Machine-learning estimates for known or invented materials

film of RbN<sub>3</sub>(112) (I4/mcm) on SrO(100) (Fm-3m) by ML-r2SCAN+rVV10 (remark: this method failed a lab check) → W<sub>sep</sub> 0.42 J/m²
film of AlN(11-20) (P6<sub>3</sub>mc) on Si(100) (Fd-3m), fit 3 by ML-r2SCAN+rVV10 (remark: this method failed a lab check) → W<sub>sep</sub> 2.01 J/m²
film of ZnCO<sub>3</sub>(10-14) (R-3c) on LaP(100) (Fm-3m) by ML-r2SCAN+rVV10 (remark: this method failed a lab check) → W<sub>sep</sub> 0.74 J/m²
film of Sn(110) (I4<sub>1</sub>/amd) on TiSe(10-10) (P6<sub>3</sub>/mmc) by ML-r2SCAN+rVV10 (remark: this method failed a lab check) → W<sub>sep</sub> 0.98 J/m²
P63mc PbI2(0001) [4H polytype] on F-43m InAs(110), fit 2 by ML-r2SCAN+rVV10 (remark: this method failed a lab check) → W<sub>sep</sub> 0.19 J/m²
film of LaZn<sub>5</sub>(10-10) (P6/mmm) on BN(0001) (P6<sub>3</sub>/mmc) by ML-r2SCAN+rVV10 (remark: this method failed a lab check) → W<sub>sep</sub> 0.39 J/m²
film of Ga(111) (Cmce) on MgAl<sub>2</sub>O<sub>4</sub>(100) (Fd-3m) by ML-r2SCAN+rVV10 (remark: this method failed a lab check) → W<sub>sep</sub> 1.43 J/m²
film of SrTe(100) (Fm-3m) on Pt<sub>2</sub>Si<sub>3</sub>(10-10) (P6<sub>3</sub>/mmc) by ML-r2SCAN+rVV10 (remark: this method failed a lab check) → W<sub>sep</sub> 0.75 J/m²
film of LiOH(001) (P4/nmm) on ScTaO<sub>4</sub>(010) (P2/c) by ML-r2SCAN+rVV10 (remark: this method failed a lab check) → W<sub>sep</sub> 0.74 J/m²
film of PrH<sub>2</sub>(111) (Fm-3m) on NaO(10-10) (P-62m) by ML-r2SCAN+rVV10 (remark: this method failed a lab check) → W<sub>sep</sub> 2.38 J/m²
film of NdSF(001) (P4/nmm) on CeO<sub>2</sub>(111) (Fm-3m) by ML-r2SCAN+rVV10 (remark: this method failed a lab check) → W<sub>sep</sub> 0.98 J/m²
film of C(0001) (P6<sub>3</sub>/mmc) on AgInSe<sub>2</sub>(110) (I-42d) by ML-r2SCAN+rVV10 (remark: this method failed a lab check) → W<sub>sep</sub> 0.22 J/m²
film of K<sub>2</sub>Se(110) (Fm-3m) on Sr<sub>3</sub>As<sub>4</sub>(010) (Fdd2) by ML-r2SCAN+rVV10 (remark: this method failed a lab check) → W<sub>sep</sub> 0.57 J/m²
P-3m1 CaI2(0001) on Cmc21 Si2N2O(010) by ML-r2SCAN+rVV10 (remark: this method failed a lab check) → W<sub>sep</sub> 0.26 J/m²
film of PdSb<sub>2</sub>(100) (Pa-3) on SnO<sub>2</sub>(100) (P4<sub>2</sub>/mnm) by ML-r2SCAN+rVV10 (remark: this method failed a lab check) → W<sub>sep</sub> 0.79 J/m²
film of ScAs(100) (Fm-3m) on ZnAl<sub>2</sub>Se<sub>4</sub>(100) (I-4) by ML-r2SCAN+rVV10 (remark: this method failed a lab check) → W<sub>sep</sub> 0.23 J/m²